Learned estimates of DFT results for materials that may not exist.

ML-r2SCAN run on RaFe2Al9 intermetallic (P6/mmm, #191) finished: estimated bandgap = 0.0 eV